A fitted model's guesses

When the Nb₃Sb/Si(001) metal-semiconductor junction is calculated with ML-r2SCAN with HSE06 band edges (remark: this method failed a lab check), the electron injection barrier is 0.37 eV.
When Tl4TeSi2O7 (P-1) is calculated with ML-r²SCAN, the m_e* is 0.70 m₀.
When CaPtO₃(110)/La₂O₂S(0001) is calculated with ML-r2SCAN+rVV10 (remark: this method failed a lab check), the work of interfacial separation is 1.75 J/m^2.
We ran ML-r²SCAN on Mg4Ag3Ge (R-3m) and found that its room-temperature resistivity is 9.7 micro-ohm cm.
When amorphous As25Se44Te26In5 is calculated with ML-r²SCAN (remark: a learned potential made the glass), the static k value is 18.5.
We ran ML-HSE06 on UAg₂S₂O₁₀ (Pnma, no. 62) and found that its predicted band gap is 3.28 eV.
We ran ML-r2SCAN+rVV10 on Te₃SeO₈(001)/NaH(100) (remark: this method failed a lab check) and found that its work of interfacial separation is 0.28 J/m^2.
When Ca at the Y position in yttrium oxyfluoride (YOF) (P2₁/c, no. 14) (in the growth that favours it most) is calculated with ML-r2SCAN with HSE06 band edges (remark: further charges may be stable), the formation energy (E_F = E_g/2) is -0.18 eV.
We ran ML-PBEsol on HfTa4C3 (R-3m) and found that its predicted band gap is 0.00 eV.
We ran ML-r²SCAN on the (110) surface of AgAlCr4Se8 (F-43m) and found that its E_vac − E_VBM is 5.37 eV.
When the monolayer PbI₂/VTe₂ interface is calculated with ML-r2SCAN+rVV10, the unrelaxed work of separation W_sep is 0.20 J/m^2.
We ran an ML model of a learned potential on amorphous S57Sc43 oxynitride with 36% N and found that its density is 3.57 g/cm³.
When RbTi2Al2O8 (Cmcm) is calculated with ML-HSEsol (remark: without LO-TO splitting), the maximum zone-center phonon frequency (no LO-TO splitting) is 1009 cm⁻¹.
When Ir₈Sn₄Ga₂₀YBa (P1, no. 1) is calculated with ML-HSE06, the predicted band gap is 0.00 eV.
When MgSiAsN (P2₁/c, no. 14) is calculated with ML-HSEsol, the static relative permittivity is 9.8.
We ran ML-r²SCAN on amorphous silicon yttrium boron oxide (Y/(Si+Y+B) = 0.31, B/(Si+Y+B) = 0.09) (remark: a learned potential made the glass) and found that its static k value is 7.8.
We ran ML-RPBE on a (101̄) slab of ReRbCsS₄ (P2₁/m, no. 11) and found that its OH adsorption energy (RPBE) is 0.52 eV.
When a neutral N-site vacancy in ordered In₀.₁₂₅Ga₀.₈₇₅N (F4̄3m, no. 216) (N-rich) is calculated with ML-r²SCAN, the energy of formation is 2.38 eV.
When the BaSO₄(001)/In(101) interface is calculated with ML-r2SCAN+rVV10 (remark: this method failed a lab check), the work of separation (WoS) is 0.31 J/m^2.
When amorphous Fe-Co-Ti (18 at.% Co and 12 at.% Ti, balance Fe) is calculated with ML-r²SCAN (remark: a learned potential made the glass; the modulus is about 15% above a fully relaxed glass's), the Young modulus is 145 GPa.
When amorphous MgSiON (32.4 at.% Mg, 12.6 at.% Si, 49.4 at.% O and 5.5 at.% N) is calculated with ML-r²SCAN (remark: a learned potential made the glass), the static k value is 9.0.
When BaHBr(001)/PtS₂(0001) is calculated with ML-r2SCAN+rVV10 (remark: this method failed a lab check), the work of interfacial separation is 0.25 J/m^2.
When amorphous Ge31Ga9S60 is calculated with ML-r2SCAN+D3 (remark: a learned potential made the glass), the per-atom formation energy is -0.35 eV per atom.
When amorphous Sn-Sb-In (45 at.% Sb and 3 at.% In, balance Sn) is calculated with ML-r2SCAN+rVV10 (remark: a learned potential made the glass), the density is 6.25 g/cm³.